Y6MgSn2S14 (P3) by ML-r2SCAN -> strongest infrared line's intensity 1915 km/mol
MgZn3O4 (Pm-3m) by ML-r2SCAN+rVV10 and r2SCAN -> strongest infrared line's intensity 2899 km/mol